formula	space group	functional	optical reflectivity R at 450 nm [%]
Al$_{4}$V$_{5}$B$_{5}$Pd$_{2}$	R$\bar{3}$m	ML-DFT (r2SCAN)	48.6
La$_{2}$Pd$_{4}$GaSi$_{3}$	P$\bar{4}$m2	ML-DFT (r2SCAN)	41.7
Ho$_{3}$Au$_{2}$Sn$_{2}$	C2/m	ML-DFT (r2SCAN)	46.1
Mg$_{2}$NbAu$_{3}$	Im$\bar{3}$m	ML-DFT (r2SCAN)	55.5